Estimates, from a fitted model

# ML-estimated highest zone-center phonon frequency [cm^-1]; ML-estimated linear thermal expansion coefficient [10⁻⁶/K]; ML-estimated Young's modulus [GPa]; ML-estimated characteristic Debye temperature [kelvin]; ML-estimated total thermal conductivity [W/(cm K)]
hexagonal Ba0.0263Ca0.0088Hf0.035Al0.93N (space group No. 186), 846, 4.4, 277, 814, 0.130
Sr2GaTeRhO7, 781, 12, 99, 348, 0.0135
KSn2Pb6IF22, 544, 23, 39.4, 193, 0.0058
tin cobalt molybdenum oxide (Sn2CoMoO6), 758, 11, 93, 316, 0.0338
strontium cobalt oxide (SrCo2O4), 691, 9, 145, 418, 0.051
Ba3MoO6, 779, 12, 76, 266, 0.0127
cesium gallium neodymium sulfide (CsGa4.7Nd0.3S8), 433, 12, 49.3, 255, 0.0110
KSc3AgC2N5, 1618, 12, 90, 380, 0.0354
cubic indium gallium arsenide (In0.06Ga0.94As) (space group No. 216), 271, 6.3, 107, 333, 0.155
Nd(SH)3, 2286, 17, 47.2, 282, 0.0142
Mn2H2O3, 2380, 13, 89, 463, 0.0361
Cd2NiCrS6, 413, 11, 70, 277, 0.0152
Ba3FePtO6, 634, 12, 123, 311, 0.0173
K2AgIn0.96Y0.04F6, 531, 21, 40.0, 253, 0.0124
K2HfSi3O9, 1091, 11, 109, 487, 0.0232
tetragonal K3SeO8 (space group No. 121), 889, 41, 32.5, 273, 0.0114